| Formula | Functional | Remark | Ec(second layer) - Ec(first layer) [eV] |
|---|---|---|---|
| junction between β-AlIn0.25Ga0.75O3 and β-(Al0.75In0.25)2O3 (substrate: β-In0.25Ga1.75O3(−201)) | an ML model of a dielectric-dependent hybrid + SOC | this method failed a lab check | 0.42 |
| junction between SrSnO3 and LaScO3 (substrate: BaZr0.75Ti0.25O3(001)) | an ML model of a dielectric-dependent hybrid + SOC | this method failed a lab check | 2.66 |
| junction between LaAl0.75Sc0.25O3 and Sr0.5Ca0.5Hf0.5Sn0.5O3 (substrate: AgTa0.25Sb0.75O3(001)) | an ML model of a dielectric-dependent hybrid + SOC | this method failed a lab check | 0.29 |
| junction between Sr0.5Pb0.5TiO3 and CaZrO3 (substrate: BaSn0.75Ge0.25O3(001)) | an ML model of a dielectric-dependent hybrid + SOC | this method failed a lab check | 2.10 |
| junction between KTaO3 and BiGa0.25Sc0.75O3 (substrate: Ba0.5Pb0.5Zr0.5Ti0.5O3(001)) | an ML model of a dielectric-dependent hybrid + SOC | this method failed a lab check | 0.48 |
| junction between Ba0.5Pb0.5TiO3 and BiLuO3 (substrate: NaTa0.25Nb0.75O3(001)) | an ML model of a dielectric-dependent hybrid + SOC | this method failed a lab check | 1.36 |
| junction between PbSnO3 and La0.5Bi0.5In0.5Lu0.5O3 (substrate: PbSnO3(001)) | an ML model of a dielectric-dependent hybrid + SOC | this method failed a lab check | 1.26 |
| junction between SrHfO3 and Sr0.5Pb0.5Zr0.75Ti0.25O3 (substrate: PbTi0.5Ge0.5O3(001)) | an ML model of a dielectric-dependent hybrid + SOC | this method failed a lab check | -1.53 |
| junction between BiAl0.5Sc0.5O3 and SrHfO3 (substrate: PbSnO3(001)) | an ML model of a dielectric-dependent hybrid + SOC | this method failed a lab check | 2.08 |
| junction between Ba0.5Pb0.5Hf0.25Sn0.75O3 and AgTaO3 (substrate: BaGeO3(001)) | an ML model of a dielectric-dependent hybrid + SOC | this method failed a lab check | -0.57 |
| junction between β-(Al0.375Ga0.625)2O3 and β-(Al0.625Ga0.375)2O3 (substrate: β-Al0.25In0.25Ga1.5O3(−201)) | an ML model of a dielectric-dependent hybrid + SOC | this method failed a lab check | 0.44 |
| junction between KTaO3 and Sr0.5Pb0.5ZrO3 (substrate: SrTiO3(001)) | an ML model of a dielectric-dependent hybrid + SOC | this method failed a lab check | 1.43 |
| PbSnO3/AgNbO3 on CaTiO3(001) | an ML model of a dielectric-dependent hybrid + SOC | this method failed a lab check | -0.82 |
| junction between CaZrO3 and AgTaO3 (substrate: LaAl0.75Lu0.25O3(001)) | an ML model of a dielectric-dependent hybrid + SOC | this method failed a lab check | -1.95 |
| AgSbO3/Ca0.5Pb0.5SnO3 on PbHf0.5Ti0.5O3(001) | an ML model of a dielectric-dependent hybrid + SOC | this method failed a lab check | 2.39 |
| junction between YScO3 and BiAl0.5Lu0.5O3 (substrate: La0.5Bi0.5ScO3(001)) | an ML model of a dielectric-dependent hybrid + SOC | this method failed a lab check | -2.42 |